Surrogate-model predictions

ML-estimated r²SCAN+rVV10 predicts that P-3m1 ZrTe2(0001) on I4/mmm Ba2HfS4(110) (remark: this method failed a lab check: work of separation) has a work of separation per unit area of 0.22 J/m2.
ML-estimated r²SCAN+rVV10 gives an I-42m V3S (101)/Pnma Cr3C (010) stack a work of separation per unit area of 5.18 J/m2.
ML-estimated r²SCAN+rVV10 gives a Pa-3 RuS2 (100)/F-43m AlP (110) stack a work of separation per unit area of 1.19 J/m2.
ML-estimated r²SCAN+rVV10 gives an I4/mcm Zr2Si (211)/Pm-3m PrHg (100) stack a work of separation per unit area of 2.43 J/m2.
ML-estimated r²SCAN+rVV10 predicts that Pm-3m CuAu3(100) on P42/mnm MgF2(110) (remark: this method failed a lab check: work of separation) has a work of separation per unit area of 0.55 J/m2.
ML-estimated r²SCAN+rVV10 predicts that a Pm-3m YPt3 (100)/Fm-3m Ni (111) stack has a work of separation per unit area of 3.97 J/m2.
ML-estimated r²SCAN+rVV10 predicts that an Ama2 Sr2SnS4 (010)/I-42d ZnSnAs2 (110) stack has a work of separation per unit area of 0.62 J/m2.
ML-estimated r²SCAN+rVV10 gives a R-3m Bi (01-12)/I-4 Ti3Ge (110) stack a work of separation per unit area of 2 J/m2.
ML-estimated r²SCAN+rVV10 gives a P4/mmm Ba2Nb5O9 (001)/Fm-3m GdSb (100) stack a work of separation per unit area of 1.51 J/m2.
ML-estimated r²SCAN+rVV10 predicts that a P-421c Pd4Se (110)/Pmmn Cu3Sn (100) stack has a work of separation per unit area of 3.13 J/m2.
ML-estimated r²SCAN+rVV10 gives a Pm-3m ScAl3 (110)/Fm-3m ZrO2 (110) stack (remark: this method failed a lab check: work of separation) a work of separation per unit area of 1.62 J/m2.
ML-estimated r²SCAN+rVV10 gives Pn-3m Cu2O(110) on P-3m1 HfS2(0001) a work of separation per unit area of 0.87 J/m2.
ML-estimated r²SCAN+rVV10 predicts that a Pm-3m UO3 (110)/I4/mmm SnF4 (001) stack has a work of separation per unit area of 0.27 J/m2.
ML-estimated r²SCAN+rVV10 gives an I4/mcm W5Si3 (101)/P42/mnm Bi2MgO6 (101) stack (remark: this method failed a lab check: work of separation) a work of separation per unit area of 5.18 J/m2.
ML-estimated r²SCAN+rVV10 gives a P4/nmm InBi (001)/I41/amd TbVO4 (110) stack (remark: this method failed a lab check: work of separation) a work of separation per unit area of 0.37 J/m2.
ML-estimated r²SCAN+rVV10 predicts that I41/amd Mo2N(101) on Fm-3m GeTe(110) (remark: this method failed a lab check: work of separation) has a work of separation per unit area of 2.7 J/m2.